Estimated by a model fitted to DFT

Pnnm OsAs2(101) on P-4m2 AlInAs2(100) [zincblende (110)] | surrogate r2SCAN+rVV10 | work per unit area to separate the interface into two free surfaces 1.6 J m-2
film of Be(101̄1) on LiGa(111) | surrogate r2SCAN+rVV10 | work per unit area to separate the interface into two free surfaces 1.3 J m-2
interface between Cu₃Au(111) and MoB(110) (α-MoB type) | surrogate r2SCAN+rVV10 (remark: this method has passed no lab check, and failed one on pairs that react) | reversible work per unit area to separate the interface into two free surfaces 3 J m-2
film of PbSb₂O₆(101̄2) on SrMnO₃(100) | surrogate r2SCAN+rVV10 | work per unit area to separate the interface into two free surfaces 1.8 J m-2
film of TiRu(100) on Ba₂NF(011̄2) | surrogate r2SCAN+rVV10 (remark: this method failed a lab check: work of separation) | work per unit area to separate the interface into two free surfaces 0.8 J m-2
Fm-3m Pd(100) on Pm-3m TmAu(110) | surrogate r2SCAN+rVV10 | work per unit area to separate the interface into two free surfaces 3.9 J m-2
film of Zr₅Al₃C(101̄0) on tetragonal PbTiO₃(100) | surrogate r2SCAN+rVV10 (remark: this method failed a lab check: work of separation) | work per unit area to separate the interface into two free surfaces 2.1 J m-2
interface between Cr(110) and WSi₂(110) (molybdenum disilicide type) | surrogate r2SCAN+rVV10 (remark: this method has passed no lab check, and failed one on pairs that react) | reversible work per unit area to separate the interface into two free surfaces 4.6 J m-2
Cmcm ScGe(010) on Pm-3n Nb3Te(100) | surrogate r2SCAN+rVV10 | work per unit area to separate the interface into two free surfaces 2.4 J m-2
film of Ti₅Si₃(101̄1) on K(110) | surrogate r2SCAN+rVV10 | work per unit area to separate the interface into two free surfaces 0.9 J m-2
R-3m LiPb(01-12) on P-6m2 NbN(10-12) | surrogate r2SCAN+rVV10 | work per unit area to separate the interface into two free surfaces 2.1 J m-2
film of Pt₃Si(110) on SrPd₅(0001) | surrogate r2SCAN+rVV10 | work per unit area to separate the interface into two free surfaces 3.5 J m-2
P-42m AgIn5Se8(001) on Fd-3m ZnGa2O4(100) | surrogate r2SCAN+rVV10 | work per unit area to separate the interface into two free surfaces 0.6 J m-2
film of TiB₂(0001) on Pd₇Se₄(110) | surrogate r2SCAN+rVV10 | work per unit area to separate the interface into two free surfaces 4.5 J m-2
film of LiRhO₂(101̄4) on ZnGa₂O₄(100) | surrogate r2SCAN+rVV10 | work per unit area to separate the interface into two free surfaces 1.6 J m-2
film of MgF₂(100) on Rb₂CaH₄(001) | surrogate r2SCAN+rVV10 | work per unit area to separate the interface into two free surfaces 0.3 J m-2
I41md NbAs(001) on Pmc21 ScAlN2(110) [wurtzite (10-10)] | surrogate r2SCAN+rVV10 (remark: this method failed a lab check: work of separation) | work per unit area to separate the interface into two free surfaces 2.9 J m-2
Pm-3m Ni3Si(110) on P21/m TiS3(001) | surrogate r2SCAN+rVV10 (remark: this method failed a lab check: work of separation) | work per unit area to separate the interface into two free surfaces 2.5 J m-2
film of Zr(0001) on Zr₅Al₃C(0001) | surrogate r2SCAN+rVV10 | work per unit area to separate the interface into two free surfaces 3.9 J m-2
interface between Na(110) and Si-terminated W₅Si₃(110) (W5Si3 type) | surrogate r2SCAN+rVV10 (remark: this method has passed no lab check, and failed one on pairs that react) | reversible work per unit area to separate the interface into two free surfaces 1.3 J m-2
film of TiSi₂(001) [Fddd] on RuAl(111) | surrogate r2SCAN+rVV10 | work per unit area to separate the interface into two free surfaces 5.3 J m-2
film of Lu₂O₃(100) on Rb₂PtC₂(101̄0) | surrogate r2SCAN+rVV10 | work per unit area to separate the interface into two free surfaces 0.6 J m-2
film of SmRh(111) on BaF₂(111) | surrogate r2SCAN+rVV10 (remark: this method failed a lab check: work of separation) | work per unit area to separate the interface into two free surfaces 1 J m-2
film of Ba₂PbO₄(001) on Sr₂Ta₂O₇(010) | surrogate r2SCAN+rVV10 | work per unit area to separate the interface into two free surfaces 0.8 J m-2